Estimates for ideal, clean interfaces

| crystal | method | remark | work per unit area to separate the interface into two free surfaces [J/m²] |
|---|---|---|---|
| R-3 In6WO12(0001) on P63/mmc WS2(0001) | ML-r²SCAN+rVV10 | - | 0.35 |
| rhombohedral Sb (0001) deposited on rhombohedral RbHoO2 (10-14) | ML-r²SCAN+rVV10 | this method failed a lab check: work of separation | 0.34 |